Surrogate-model predictions

[estimated HSE06] zinc-blende GaP, complex of the Si_P substitutional defect and one Mg atom in place of a host Ga atom at nearest-neighbour separation: fixed-charge binding energy for Mg_Ga(-1) + Si_P(-1) → Mg_Ga–Si_P(-2) = -0.72 eV
[ML-HSE06] cubic Sc2O3 (Ia-3), Hf_Sc-Y_Sc pair: pair binding energy for a Fermi level at mid-gap = 0.06 eV
[ML-HSE06] rutile TiO2, Li_Ti-N_O complex: binding energy of the pair in charge state +1 = 1.25 eV
[ML-predicted HSE06] monoclinic HfO2, complex of substitutional bromine on the oxygen sublattice and an extra, interstitial oxygen atom: neutral complex dissociation energy = 3.28 eV